Estimates for ideal, clean interfaces

compound	functional	remark	result
In(101) bonded to NbC(110)	ML-predicted r2SCAN+rVV10	this method has passed no lab check, and failed one on pairs that react	ideal work of separation (W$_{sep}$) 2.3 J/m^2
Fm-3m PtIn2(111) on P-3m1 ZrSe2(0001)	ML-predicted r2SCAN+rVV10	this method failed a lab check: work of separation	separation work 0.6 J/m^2